Ca2 Co1 Si1 (#42), (1 1 3) surface
functional: ML-RPBE
RPBE adsorption energy of CO: -1.8 eV

As6 In1 Nb3 Ru9 Ti1 Zr1 (#123), (1 1 1) surface
functional: ML-RPBE
RPBE adsorption energy of H: -0.6 eV

Ni6 W1 Zr1 (#187), (20-21) surface
functional: ML-RPBE
RPBE adsorption energy of CO: -1.7 eV

S2 Sc3 Si1 (#164), (0001) surface
functional: ML-RPBE
RPBE adsorption energy of H: -0.6 eV

Mg6 Sc5 Y1 (#71), (0 0 1) surface
functional: an ML model of the study of adsorption in HSE06+D4 (starting from r²SCAN's structures)
S* adsorption energy ΔE_ads (hybrid DFT, HSE06+D4): -3.9 eV

La4 Rh2 Sn1 (#9), (1 0 1) surface
functional: ML-RPBE
RPBE adsorption energy of C: 2.1 eV

Ge3 Ni2 Pd1 (#164), (11-20) surface
functional: ML-RPBE
RPBE adsorption energy of HCOO: -0.8 eV

Au1 Ir2 Pd6 Sn4 Te2 (#41), (1 0 1) surface
functional: ML-RPBE
RPBE adsorption energy of OOH: 3.8 eV

N2 Sb1 Sc4 Sn1 (#187), (0001) surface
functional: ML-RPBE
RPBE adsorption energy of O: -2.8 eV

ZnSnP2 (I-42d), (110) surface
functional: ML-RPBE
RPBE adsorption energy of H: -0.3 eV

Ca7 Cu6 Si6 (#129), (2 0 1) surface
functional: ML-RPBE
RPBE adsorption energy of H: -0.5 eV

Ba2 Ga1 O5 Y1 (#14), (0 1 0) surface
functional: ML-r²SCAN
ΔE_H* (r2SCAN): 0.4 eV